Values estimated by a neural network for known or invented materials (not simulated directly):

[ML-r2SCAN] Mg35ZnP2O33 (P1): estimated band gap = 2.53 eV